Output of a DFT surrogate (not calculations).

When calcium hypophosphite (Ca(H₂PO₂)₂) [C2/c] is calculated with ML-r2SCAN and r2SCAN+rVV10, the birefringence is 0.043.